# Estimates from a network trained on simulations for materials that may not exist

1. V3C2 (space group C2/m, No. 12): ML-r²SCAN intraband plasma energy at the r2SCAN level 3.43 eV
2. Cu3Mg9Ca (space group C2/m, No. 12): ML-r²SCAN ħω_p 5.18 eV
3. TaGa2O5 (space group P-1, No. 2): ML-r²SCAN compression modulus 136 GPa
4. melt-quenched amorphous As30Ge42Se8Te20: ML-r²SCAN (remark: a learned potential made the glass) zero-frequency dielectric constant 23.5
5. InLa5N6 (space group C2/m, No. 12): ML-r²SCAN (remark: without LO-TO splitting) ω_max(Γ) 507 cm^-1
6. K0.5Na0.5Nb0.5Sb0.5O3/LaGa0.5Sc0.5O3 on KSbO3(001): an ML model of a dielectric-dependent hybrid+SOC (remark: this method failed a lab check) Ev(K0.5Na0.5Nb0.5Sb0.5O3) - Ev(LaGa0.5Sc0.5O3) -0.35 eV
7. monolayer GaTe on Sb(01-12): ML-r2SCAN+rVV10 energy per unit area to separate the interface into unrelaxed slabs 0.29 J/m2
8. TlAlAs2 (space group P-4m2), Si on Al's site: ML-HSE06 (remark: further charges may be stable) trap level Et − Ev (+/0) 0.79 eV
9. Y10AlGaTe16 (space group I-4): ML-HSE06 high-frequency dielectric constant 9.3
10. Sn2Pd (space group C2/m, No. 12): ML-r²SCAN bulk resistivity at room temperature 19.6 uOhm cm
11. Mg2PdO4 (space group P4122): ML-r2SCANh static εr 8.5
12. CaGa2S4 (space group Cccm), at 300 K: ML-r²SCAN phonon thermal conductivity of the isotopically pure crystal 3.06 W/(m K)
13. CoPdO2 (space group R-3m, No. 166), oxygen hopping between interstitial positions, path: the easiest: ML-r2SCAN+U on a learned potential's paths migration barrier 1.21 eV
14. melt-quenched amorphous Ba34Te45W21: ML-r2SCAN with HSE06's shift (remark: a learned potential made the glass; this method failed a lab check) predicted Tauc gap 1.90 eV
15. Sr3YFeN4 (space group P-1): ML-r²SCAN formation enthalpy -0.95 eV/atom
16. Ga3Hf4Lu2N3(110) surface (space group Cmcm, No. 63): ML-r²SCAN electron work function 3.27 eV
17. Sn3O2N (space group Cm, No. 8): ML-HSEsol formation enthalpy -0.73 eV/atom
18. Hf2TiGeO8 (space group I-4): ML-r²SCAN predicted band gap 3.67 eV
19. TaO2(110)/t-ZrO2(101), coincidence cell 2: ML-r2SCAN+rVV10 (remark: this method failed a lab check) separation work 1.85 J/m2
20. Ba4Mn2Nb6O21 (space group C2/m), N on O's site, in the growth that favours it most: ML-r2SCAN with HSE06 band edges (remark: further charges may be stable) midgap formation energy 2.09 eV
21. Mn2Ba2P2O(31-1) surface (space group C2/m, No. 12), from the bulk band edges: ML-HSE06 VBM depth below vacuum 3.74 eV
22. Tl2Mg12Te12S3(10-1) surface (space group P2_1/c, No. 14), from the bulk band edges: ML-HSE06 VBM depth below vacuum 5.70 eV
23. (NO)F·3HF (space group Cc): ML-r2SCAN+rVV10 electron effective mass 10.9 m0
24. junction between Si1−xGex (x = 0.125) and Si1−xGex (x = 0.5) (substrate: Si(110)): ML-HSE06+SOC (remark: this method failed a lab check) Ev(Si0.875Ge0.125) - Ev(Si0.5Ge0.5) -0.40 eV